Surrogate-model predictions (not first-principles results).

When amorphous Sn0.18Ga0.08Te0.74 is calculated with ML-r2SCAN+rVV10 (remark: a learned potential made the glass), the Young's modulus is 23 GPa.

When Tl3Ge5H8N2Cl15 (C2/c, monoclinic) is calculated with ML-r2SCAN+rVV10, the hole mass is 5 m_e.

When amorphous Nb0.47Pb0.33Si0.2O1.905 is calculated with ML-r2SCAN (remark: a learned potential made the glass), the static dielectric constant is 18.

When a (311) slab of CsH (cesium hydride) (Fm-3m, cubic) (from the bulk band edges) is calculated with ML-HSE06, the ionization energy is 3.6 eV.

We ran ML-r2SCAN on a (11-23) slab of YSc2VGaPd6 (R3m, rhombohedral) and found that its work function is 3.8 eV.

We ran ML-r2SCAN+rVV10 on Fr2KH3 (C2, monoclinic) and found that its bulk modulus is 11 GPa.

When La2NiGa2 (Cmcm, orthorhombic) is calculated with ML-r2SCAN, the shear modulus is 21 GPa.

When the cubic Ir(100)/orthorhombic Si2CN4(100) interface is calculated with ML-r2SCAN+rVV10 (remark: this method failed a lab check), the work of separation is 2.2 J/m².